Estimates, from a fitted model

Table. ML-estimated formation enthalpy [eV atom⁻¹].
cubic In$_{0.68}$Pd$_{1.32}$ (Pm$\bar{3}$m): -0.58
Cl1 Cu1 Hg1 O1: -0.64
Si3Ni: -0.21
ordered Ga$_{0.5}$Al$_{0.5}$S: -1.14
Co2 O1 Sn1: -0.64
BaNiGe3: -0.51
Ga1 Mo1 Si1: -0.35
BiPr2: -0.86
ScTi2ClO5: -3.26
As6 Ba7 Bi4 O28: -2.19
monoclinic Ge2 Li6 S7 (C2/c): -1.15
I2 Sm1: -1.63
cubic Hf1 I6 Na2 (Fm$\bar{3}$m): -1.24
BeSb: -0.03
Ca1 F3 Na1: -3.72
Ba1 Be1 O6 Si2: -3.30